Surrogate-model predictions

## Pm-3m Ti3AlC(100) on R-3c InF3(11-20)
ML-estimated r2SCAN+rVV10 results
remark: this method failed a lab check: work of separation
work of interfacial separation: 2.35 J/m^2

## Fm-3m LiF(100) on P213 RuGe(100)
ML-estimated r2SCAN+rVV10 results
work of interfacial separation: 0.41 J/m^2

## R-3m PtCoO2(01-12) on Pnnm RuAs2(010)
ML-estimated r2SCAN+rVV10 results
remark: this method failed a lab check: work of separation
work of interfacial separation: 1.69 J/m^2

## ZnSe(100) [F-43m] covered by Ca(100) [Fm-3m]
ML-estimated r2SCAN+rVV10 results
remark: this method failed a lab check: work of separation
work of interfacial separation: 2.52 J/m^2

## SrGa<sub>4</sub>O<sub>7</sub>(001) [C2/c] covered by Ba<sub>3</sub>SnO(110) [Pm-3m]
ML-estimated r2SCAN+rVV10 results
remark: this method failed a lab check: work of separation
work of interfacial separation: 1.22 J/m^2

## LaZn(110) [Pm-3m] covered by CrO<sub>2</sub>(110) [P4<sub>2</sub>/mnm]
ML-estimated r2SCAN+rVV10 results
work of interfacial separation: 3.51 J/m^2

## Fd-3m LaMg2(110) on Im-3m Li(110)
ML-estimated r2SCAN+rVV10 results
work of interfacial separation: 1.33 J/m^2

## CuAu(101) on O-terminated PtCoO<sub>2</sub>(0001)
ML-estimated r2SCAN+rVV10 results
remark: this method has passed no lab check, and failed one on pairs that react
work of separation (WoS): 2.64 J/m^2

## PbTiO<sub>3</sub>(100) [P4mm] covered by ZrO<sub>2</sub>(110) [Pca2<sub>1</sub>]
ML-estimated r2SCAN+rVV10 results
work of interfacial separation: 1.91 J/m^2

## Cu<sub>3</sub>TaS<sub>4</sub>(110) [P-43m] covered by YF<sub>3</sub>(010) [Pnma]
ML-estimated r2SCAN+rVV10 results
work of interfacial separation: 0.37 J/m^2

## ZrPtGe(100) [Pnma] covered by V(100) [Im-3m]
ML-estimated r2SCAN+rVV10 results
work of interfacial separation: 3.77 J/m^2

## Pm-3n W(111) on P4/mmm CuAu(110)
ML-estimated r2SCAN+rVV10 results
work of interfacial separation: 4.2 J/m^2